Surrogate-model predictions

Crystal, System, Method, Result
ZnTe, (C_{Te} + La_{Zn}) complex, estimated HSE06 hybrid DFT, binding energy (positive if they attract) (Fermi level at the conduction band's bottom) 1.1 eV
monoclinic ZrO₂, (Mg_{Zr} + Y_{Zr}) complex, ML-HSE06 hybrid DFT, binding energy (positive if they attract) (Fermi level at mid-gap) -0.25 eV